Machine-learning estimates, not calculations

Crystal  Functional  Remark  W_sep [J/m^2]
cubic Nb(111) grown on cubic ThO2(110)  ML-predicted r2SCAN+rVV10  this method failed a lab check: work of separation  1.9
cubic Mo(110) grown on trigonal Tm2O2S(0001)  ML-predicted r2SCAN+rVV10  this method failed a lab check: work of separation  2.2
orthorhombic NiGe(011) grown on orthorhombic Cu2HgSiSe4(010)  ML-predicted r2SCAN+rVV10  this method failed a lab check: work of separation  0.8
cubic Ir(111) grown on cubic TiIr3(110)  ML-predicted r2SCAN+rVV10  -  5
cubic BaSnO3(110) grown on monoclinic MgWO4(110)  ML-predicted r2SCAN+rVV10  -  1.4
monoclinic Nb6C5(110) grown on tetragonal Zr2Si(211)  ML-predicted r2SCAN+rVV10  -  4.2
Zn(0001) on CoSi2(111) (fluorite structure)  ML-predicted r2SCAN+rVV10  this method has passed no lab check, and failed one on pairs that react  2
P63/mmc Mg(0001) on Fdd2 Y3Ge5(001)  ML-predicted r2SCAN+rVV10  -  1.5